Compound	Symmetry	Theory	Remark	Result
LuBi3O6	P-1	ML-r2SCAN+U	without LO-TO splitting	ω_max(Γ) 641 cm⁻¹
ML ZrNCl supported on Ni(100)	-	ML-r2SCAN+rVV10 with HSE06 band edges	this method failed a lab check	n-type SBH 0.06 eV
Hf3Si	C2/m	ML-r2SCAN meta-GGA	-	shear elastic modulus 71 GPa
Pu4AlSe8 (0001)	R-3m	an ML model of the study of adsorption in HSE06 (starting from r2SCAN's structures)	-	H adsorption energy (HSE06) -0.44 eV